Output of a DFT surrogate for real and hypothetical materials.

[ML-r2SCAN with hybrid band edges] a-P2Zr2O9 on top of Ge (remark: a learned potential made the glass; this method failed a lab check): electron barrier height = 3.18 eV
[ML-r2SCAN with hybrid band edges] amorphous Lu0.6Si0.4O1.03N0.44 on InAlAs2 (remark: a learned potential made the glass; this method failed a lab check): electron barrier height = 1.90 eV
[ML-r2SCAN with hybrid band edges] amorphous Ti0.7Mg0.3O1.7 on monolayer MoS2 (remark: a learned potential made the glass; this method failed a lab check): electron barrier height = 1.16 eV
[ML-r2SCAN with hybrid band edges] a-Hf0.9Zr0.1O1.71N0.19 on top of ML MoS2 (remark: a learned potential made the glass; this method failed a lab check): electron barrier height = 2.14 eV
[ML-r2SCAN with hybrid band edges] a-Ga0.7Sc0.3O1.8 on top of 4H-SiC (remark: a learned potential made the glass; this method failed a lab check): electron barrier height = -0.27 eV
[ML-r2SCAN with hybrid band edges] amorphous Be0.8Hf0.2O1.2 on Si (remark: a learned potential made the glass; this method failed a lab check): electron barrier height = 2.24 eV
[ML-r2SCAN with hybrid band edges] a-ZrO1.45N0.36 on top of GaN (remark: a learned potential made the glass; this method failed a lab check): electron barrier height = 0.81 eV
[ML-r2SCAN with hybrid band edges] amorphous Ta0.9Nb0.1O2.5 on InGaAs2 (remark: a learned potential made the glass; this method failed a lab check): electron barrier height = 1.89 eV